Q: What does ML-r2SCAN+rVV10 give for In$_2$TeO$_4$ (space group I4/m)?
A: The phonon free energy F$_{ph}$(200 K) is 39 meV/atom.

Q: What does ML-DFT (r2SCAN) give for CuPdSn (space group I4/mmm)?
A: The phonon free energy F$_{ph}$(200 K) is -10 meV/atom.

Q: What does ML-r2SCAN+rVV10 give for Na$_3$DyCl$_6$ (space group R-3)?
A: The phonon free energy F$_{ph}$(200 K) is -1 meV/atom.

Q: What does ML-DFT (r2SCAN) give for Fe$_2$Ni$_3$P (space group C2/m)?
A: The phonon free energy F$_{ph}$(200 K) is 25 meV/atom.

Task: estimate the ML-DFT (r2SCAN) result for MgGa$_2$TiO$_6$ (space group P2$_1$).
Answer: phonon free energy F$_{ph}$(200 K) 65 meV/atom

Task: estimate the ML-DFT (r2SCAN) result for FePt$_3$ (space group Pm-3m).
Answer: phonon free energy F$_{ph}$(200 K) -3 meV/atom

Task: estimate the ML-DFT (r2SCAN) result for MnPdTeO$_6$ (space group C2/c).
Answer: phonon free energy F$_{ph}$(200 K) 64 meV/atom

Task: estimate the ML-r2SCAN+U result for CrV(PO$_4$)$_2$F$_2$ (space group P-1).
Answer: phonon free energy F$_{ph}$(200 K) 81 meV/atom

Q: What does ML-r2SCAN+U give for Ag$_6$TiF$_{12}$ (space group R-3)?
A: The phonon free energy F$_{ph}$(200 K) is 7 meV/atom.

Q: What does ML-DFT (r2SCAN) give for MgZr$_3$Ti$_2$Zn$_2$ (space group C2/m)?
A: The phonon free energy F$_{ph}$(200 K) is 8 meV/atom.

Task: estimate the ML-DFT (r2SCAN) result for Ca$_4$Ga$_8$Sn$_4$O$_{19}$ (space group Cm).
Answer: phonon free energy F$_{ph}$(200 K) 48 meV/atom

Q: What does ML-DFT (r2SCAN) give for Ir$_3$Ca (space group Pm-3m)?
A: The phonon free energy F$_{ph}$(200 K) is -6 meV/atom.